ML-r2SCAN gives v(Zn)^0 in tetragonal NiZn4 in I4/mmm, tetragonal (Zn-rich conditions) a defect formation enthalpy ΔH_f of 0.48 eV.

ML-r2SCAN+rVV10 predicts that v(Mg)^0 in cubic ordered MgSe0.75Te0.25 in P-43m, cubic (Mg-rich conditions) has a defect formation enthalpy ΔH_f of 4.90 eV.

ML-r2SCAN gives a neutral Zr vacancy in Co2ZrGe in Fm-3m (Zr-rich) a defect formation enthalpy ΔH_f of 2.82 eV.

ML-r2SCAN predicts that v(S)^0 in monoclinic InS6Sc3 in C2/c, monoclinic (S-rich conditions) has a defect formation enthalpy ΔH_f of 2.73 eV.

ML-r2SCAN+U predicts that v(Ca)^0 in monoclinic CaMgTe5 in C2/c, monoclinic (Ca-rich conditions) has a defect formation enthalpy ΔH_f of 4.82 eV.

ML-r2SCAN gives v(Fe)^0 in tetragonal BeFe2Si in I4/mmm, tetragonal (Fe-rich conditions) a defect formation enthalpy ΔH_f of 0.81 eV.

ML-r2SCAN predicts that a neutral Pd vacancy in Tc2PdBe16 in R3m (Pd-rich) has a defect formation enthalpy ΔH_f of 3.16 eV.

ML-r2SCAN+rVV10 predicts that v(In)^0 in monoclinic Ga2InS6Y in C2/c, monoclinic (In-rich conditions) has a defect formation enthalpy ΔH_f of 4.87 eV.

ML-r2SCAN+rVV10 gives v(K)^0 in triclinic AuK12La2O6Ta7 in P-1, triclinic (K-rich conditions) a defect formation enthalpy ΔH_f of 0.81 eV.

ML-r2SCAN+rVV10 gives v(Ag)^0 in triclinic Ag2HgSSe3Sn in P1, triclinic (Ag-rich conditions) a defect formation enthalpy ΔH_f of 0.58 eV.

ML-r2SCAN predicts that v(O)^0 in tetragonal O5SiZn3 in P4/nmm, tetragonal (O-rich conditions) has a defect formation enthalpy ΔH_f of 4.41 eV.

ML-r2SCAN predicts that v(N)^0 in rhombohedral CmBN2 in R-3c, rhombohedral (N-rich conditions) has a defect formation enthalpy ΔH_f of 4.35 eV.

ML-r2SCAN gives v(La)^0 in orthorhombic LaPt2 in Imma, orthorhombic (La-rich conditions) a defect formation enthalpy ΔH_f of 3.53 eV.

ML-r2SCAN gives a neutral N vacancy in Na2CeN2 in P-3m1 (N-rich) a defect formation enthalpy ΔH_f of 2.26 eV.

ML-r2SCAN gives v(N)^0 in orthorhombic N4Sc2SnZn in Pnma, orthorhombic (N-rich conditions) a defect formation enthalpy ΔH_f of 1.52 eV.

ML-r2SCAN gives v(In)^0 in monoclinic B3InO6 in C2, monoclinic (In-rich conditions) a defect formation enthalpy ΔH_f of 9.80 eV.